ML-DD-RSH-CAM with spin-orbit coupling gives Na2InIrS4 (P2/m) an estimated band gap of 2.49 eV.
ML-HSE06 hybrid DFT gives Na2CeCdSe4 (P2/m) an estimated band gap of 1.48 eV.
ML-HSE06 hybrid DFT predicts that YTi2In4 (I4/mmm) has an estimated band gap of 0.00 eV.
ML-HSE06 hybrid DFT gives HgGaAlTe4 (Pmm2) an estimated band gap of 1.29 eV.
ML-HSE06 hybrid DFT predicts that Na3MoS4Cl (P4/nmm) has an estimated band gap of 1.93 eV.
ML-HSE06 hybrid DFT predicts that Ge2Ba2S6 (C2/m) has an estimated band gap of 3.09 eV.
ML-HSE06 hybrid DFT predicts that Mo6Ir2Pt (C2/m) has an estimated band gap of 0.00 eV.
ML-GW (G0W0 from HSE06) gives CaY4Sb4Te (I-42m) an estimated band gap of 0.47 eV.
ML-HSE06 hybrid DFT predicts that Y4Te5 (I4/m) has an estimated band gap of 0.00 eV.
ML-HSE06 hybrid DFT predicts that Sr3GaSb3 (P21/c) has an estimated band gap of 0.87 eV.
ML-HSE06 hybrid DFT gives BaIn4O7 (Pnma) an estimated band gap of 2.61 eV.
ML-HSE06 hybrid DFT predicts that Na2CuInF8 (P-1) has an estimated band gap of 3.37 eV.
ML-HSE06 hybrid DFT predicts that K9Sr2Si3O12(NO3) (R3) has an estimated band gap of 2.66 eV.
ML-HSE06 hybrid DFT predicts that CuAsSe2 (Pca21) has an estimated band gap of 0.95 eV.
ML-HSE06 hybrid DFT gives InWO4Br (P-1) an estimated band gap of 3.98 eV.
ML-HSE06 hybrid DFT predicts that PbMnF5 (C2/c) has an estimated band gap of 3.36 eV.
ML-HSE06 hybrid DFT predicts that Cs3SrRhF9 (P1) has an estimated band gap of 2.30 eV.
ML-HSE06 hybrid DFT gives Au2RuSe3 (P63/mmc) an estimated band gap of 0.09 eV.
ML-HSE06 hybrid DFT gives NaSi6N4 (P1) an estimated band gap of 1.37 eV.
ML-HSE06 hybrid DFT predicts that Mn6O7F5 (Amm2) has an estimated band gap of 2.24 eV.
ML-HSE06 with spin-orbit coupling gives Be4SSe3 (P3m1) an estimated band gap of 3.40 eV.
ML-HSE06 hybrid DFT predicts that CaAu2SiTe4 (I222) has an estimated band gap of 0.83 eV.
ML-HSE06 hybrid DFT predicts that In2CoAs2Pt (P63/mmc) has an estimated band gap of 0.00 eV.
ML-HSE06 hybrid DFT predicts that InIr2O6 (Cmmm) has an estimated band gap of 0.04 eV.